ML-r2SCAN+rVV10 gives the Bi2S3(100)/cubic PbTiO3(100) interface (remark: this method failed a lab check) a work of separation of 0.53 J m⁻².
ML-DFT-r2SCAN gives skutterudite LaRu4Sb12 a ħω_p of 1.68 eV.
ML-r2SCAN+rVV10 gives a-Ge9Sb11Te80 (at.%) (remark: a learned potential made the glass) a volumetric mass density of 5.70 g/cm³.
ML-DFT-r2SCAN gives FePd3Mg2 in P4/mmm an enthalpy of formation of -0.53 eV/atom.